Predictions of a model fitted to DFT (not calculations).

ML-r²SCAN with HSE06 band edges run on In–3C-SiC(110) interface (remark: this method failed a lab check) finished: electron barrier = 0.69 eV
ML-r²SCAN with HSE06 band edges run on NbZn3–O-terminated diamond(001) interface (remark: this method failed a lab check) finished: electron barrier = 3.28 eV
ML-r²SCAN with HSE06 band edges run on TiZn2–ZnO(10-10) interface (remark: this method failed a lab check) finished: electron barrier = -0.29 eV
ML-r²SCAN with HSE06 band edges run on PtBi2–BP(001) interface (remark: this method failed a lab check) finished: electron barrier = 1.21 eV
ML-r²SCAN with HSE06 band edges run on ScNiGa2 on diamond(110) (remark: this method failed a lab check) finished: electron barrier = 4.22 eV
ML-r²SCAN with HSE06 band edges run on TiCr2–AlGaN2(10-10) interface (remark: this method failed a lab check) finished: electron barrier = 1.49 eV
ML-r²SCAN with HSE06 band edges run on YRh–O-terminated diamond(001) interface (remark: this method failed a lab check) finished: electron barrier = 4.33 eV
ML-r²SCAN with HSE06 band edges run on ScAs–4H-SiC(000-1) interface (remark: this method failed a lab check) finished: electron barrier = 2.25 eV
ML-r²SCAN with HSE06 band edges run on ScGe–Si(111) interface (remark: this method failed a lab check) finished: electron barrier = 0.27 eV
ML-r²SCAN with HSE06 band edges run on Mg2Au–diamond(001) interface (remark: this method failed a lab check) finished: electron barrier = 4.55 eV
ML-r²SCAN with HSE06 band edges run on CoGa3–ZnO(10-10) interface (remark: this method failed a lab check) finished: electron barrier = -0.08 eV
ML-r²SCAN with HSE06 band edges run on La4Rh3–Si(001) interface, with In segregated at the interface (remark: this method failed a lab check) finished: electron barrier = 0.28 eV
ML-r²SCAN with HSE06 band edges run on TaPd3 on GaN(10-10) (remark: this method failed a lab check) finished: electron barrier = 0.83 eV
ML-r²SCAN with HSE06 band edges run on TiSi–diamond(111) interface (remark: this method failed a lab check) finished: electron barrier = 4.03 eV
ML-r²SCAN with HSE06 band edges run on Pd3Pb–β-Ga2O3(100) interface (remark: this method failed a lab check) finished: electron barrier = 0.52 eV
ML-r²SCAN with HSE06 band edges run on Mo3Ge–H-terminated diamond(111) interface (remark: this method failed a lab check) finished: electron barrier = 4.81 eV